Task: estimate the ML-r2SCAN+rVV10 with HSE06 band edges result for the nickel (110)/1L-arsenene junction (remark: this method failed a lab check).
Answer: n-type SBH 0.96 eV

Q: What does ML-r2SCAN with HSE06 band edges give for F substituting for Te in Cd1 Te1 (space group R3̄, #148) (remark: further charges may be stable)?
A: The transition level ε(1−/0) measured from the VBM is 1.14 eV.

Task: estimate the ML-r2SCAN with HSE06 band edges result for Fe substituting for Zr in Ca2 O4 Zr1 (space group Pbam, #55) (remark: further charges may be stable).
Answer: transition level ε(0/1+) measured from the VBM 1.25 eV

Q: What does ML-r2SCAN+rVV10 give for scandium monotelluride (101̄0) on top of lanthanum oxytelluride (101) (remark: this method failed a lab check)?
A: The work of separation is 0.31 J/m2.